# Approximate values from a learned model for known or invented materials (not first-principles results)

ML-DD-RSH-CAM gives interstitial H in orthorhombic K<sub>2</sub>PdP<sub>2</sub> in Cmcm (remark: further charges may be stable) a (1+/0) donor level above the valence band of 1.20 eV.

ML-r2SCAN+rVV10 with HSE06 band edges gives a Tb dopant on a Ge site in rhombohedral Ge<sub>8</sub>Te<sub>7</sub>Se in R3m (remark: further charges may be stable; 4f levels left out) a (1+/0) donor level above the valence band of 0.60 eV.

ML-r2SCAN with HSE06 band edges predicts that a F dopant on an O site in delta-SrSiO<sub>3</sub> (remark: further charges may be stable) has a (1+/0) donor level above the valence band of 4.92 eV.

ML-HSE06 gives antisite Bi on the Sn sublattice in orthorhombic Bi<sub>2</sub>SnO<sub>5</sub> in Iba2 (remark: further charges may be stable) a (1+/0) donor level above the valence band of 1.15 eV.